These calculated values have been blurred a little, so none is exact

approximate HSE06 run on hexagonal La2O3 in P-3m1, Ge on La's site next to Zr on La's site (remark: Ge_La–Zr_La(0) has rearranged away from the named sites; the host may rearrange around Ge_La–Zr_La(0)) finished: thermodynamic 0/-2 level above the valence band = 4.45 eV
approximate HSE06 run on wurtzite AlN, lithium substituting for aluminum paired with a V_N vacancy finished: +2/+1 level relative to the VBM = -0.14 eV